Estimates, from a fitted model

ML-estimated low-frequency dielectric constant:
Sr2DyNbO6, 28.8
gallium iodide (GaI), 20.2
sodium manganese tin oxide (NaMn0.21Sn1.79O4), 11.0
titanium tin lead oxide (Ti0.6Sn0.4PbO3), 702
AgCO, 8.0
calcium ruthenium sulfide (Ca3Ru2S7), 12.9
Li4Nb3BTe3O20, 15.3
lithium chromium iron oxide (LiCr0.5Fe0.5O2), 15.5